## AuBaO2 (#71), 300 K
ML-r²SCAN results
heat-capacity-weighted anharmonic linewidth (% of frequency): 2.81

## potassium thioarsenite (K3AsS3) (#198), 300 K
ML-r2SCAN+rVV10 results
heat-capacity-weighted anharmonic linewidth (% of frequency): 5.86

## SnNi4Ca2Na7O17 (#46), 300 K
ML-r²SCAN results
heat-capacity-weighted anharmonic linewidth (% of frequency): 3.68

## rubidium hexabromoplatinate (Rb2PtBr6) (#225), 300 K
ML-r2SCAN+rVV10 results
heat-capacity-weighted anharmonic linewidth (% of frequency): 5.80

## N8RuO6 (#185), 300 K
ML-r2SCAN+U results
heat-capacity-weighted anharmonic linewidth (% of frequency): 4.06

## MoHoO4Cl (#8), 300 K
ML-r²SCAN results
heat-capacity-weighted anharmonic linewidth (% of frequency): 3.84

## TaAgTeO6 (#15), 300 K
ML-r²SCAN results
heat-capacity-weighted anharmonic linewidth (% of frequency): 2.75

## SrMnBiF (P4/nmm), at 300 K
ML-r2SCAN+rVV10 results
heat-capacity-weighted anharmonic linewidth (% of frequency): 1.79

## Y6CrO12 (R-3), at 300 K
ML-r²SCAN results
heat-capacity-weighted anharmonic linewidth (% of frequency): 3.81

## SnAg2GeSe4 (#31), 300 K
ML-r²SCAN results
heat-capacity-weighted anharmonic linewidth (% of frequency): 6.93

## V2TiCaO8 (#119), 300 K
ML-r²SCAN results
heat-capacity-weighted anharmonic linewidth (% of frequency): 5.19

## V2Nd4O7 (#12), 300 K
ML-r²SCAN results
heat-capacity-weighted anharmonic linewidth (% of frequency): 2.40